Estimates for ideal, clean interfaces

Formula; Method; Remark; Work of separation [J/m²]
ThOS(001)/AgInTe2(001); ML-r2SCAN+rVV10; -; 0.45
Ti3O(10-10)/trigonal SiO2(10-10); ML-r2SCAN+rVV10; this method failed a lab check: work of separation; 3.88
Mo(100)/GaSe(0001) [P63/mmc]; ML-r2SCAN+rVV10; this method failed a lab check: work of separation; 1.66
AgInS2(101)/MgGeP2(101); ML-r2SCAN+rVV10; -; 1.26
LuMg(111)/LiGa(111); ML-r2SCAN+rVV10; -; 1.68
SrMg(100)/LiI(100); ML-r2SCAN+rVV10; this method failed a lab check: work of separation; 0.46
LaB6(111)/ZrNi3(10-10); ML-r2SCAN+rVV10; -; 3.06
TaP(001)/TiRe(110); ML-r2SCAN+rVV10; -; 5.25